Surrogate-model predictions

estimated HSE06 predicts that In on Zr's site next to P on Zr's site in m-ZrO2 (remark: shallow levels aren't counted) has a +1/0 charge-state transition energy above the VBM of 0.72 eV.
surrogate HSE06 predicts that a defect pair of interstitial N and interstitial vanadium in alpha-aluminium oxide (remark: shallow levels aren't counted) has a (0/+1) CTL above the VBM of 4.86 eV.
ML-HSE06 predicts that the Bi_C-Mn_C complex in 3C-SiC [F-43m] (remark: shallow levels aren't counted) has a ε(+1/0) − E_V of 1.86 eV.
surrogate HSE06 predicts that the C_i-Fe_i pair in monoclinic HfO2 [P21/c] (remark: shallow levels aren't counted) has a position of the +2/+1 level above the VBM of 2.78 eV.